These calculated values have been blurred a little, so none is exact

Formula, Space group, Case, Theory, Remark, Result
monoclinic HfO2, -, one Si atom in place of a host Hf atom in the first coordination shell of Y occupying one Hf site, approximate HSE06, some electrons of Si_Hf–Y_Hf(-2) may be the host's own, transition level for -1/-2 relative to the VBM 5.57 eV
α-Al2O3, -, diffusing Ge interstitials [+4], approximate r2SCAN, -, long-range migration barrier (in all three dimensions) 3.06 eV
β-Ga2O3, -, substitutional Be on the Ga site and the Li_Ga substitutional defect side by side, approximate HSE06, -, thermodynamic charge transition level (-2/-3) from the valence band 2.09 eV
monoclinic ZrO2, -, interstitial O beside Hf substituting for Zr, approximate HSE06, -, ε(0/-2) referenced to the valence band edge 2.64 eV
HfZrO4, Pc, "Ti on the Hf sublattice adjacent to the Sc-on-Hf substitution, an ordered alloy", approximate HSE06, -, ε(0/-1) − E_V 0.43 eV
wurtzite AlN, -, Hf_Al-Mg_Al complex, approximate HSE06, -, binding energy at E_F = mid-gap 0.37 eV
SiO2, P3221, "N interstitial in charge state -3, α-quartz", approximate r2SCAN, "r2SCAN's barrier changed by +0.39 eV from the smaller supercell to the larger, so it may not be converged in the cell's size; In r2SCAN another form that isn't compact lies up to 0.2 eV below the one that the barrier counts from; The lowest form's or the saddle's largest moves, in the smaller cell and then in HSE06, add up to over 0.8 Å, so HSE06's value is less sure", migration barrier (in all three dimensions) 1.4 eV
SiC, -, "F_int in charge state -1, 3C", approximate r2SCAN, "At the lowest form or the saddle a carrier is only weakly bound, and spreads over much of the supercell; At the highest saddle the closed shell isn't the lowest electronic state", rate-limiting migration barrier (in all three dimensions) 2.93 eV